A fitted model's guesses for possibly hypothetical materials (not first-principles results)

Within ML-r2SCAN+rVV10 with HSE06 band edges, P4/mmm PdHg(101) on R-3c GaF3(0001) (remark: this method failed a lab check) is found to have an E$_F$ − E$_v$ at the interface of 5.69 eV.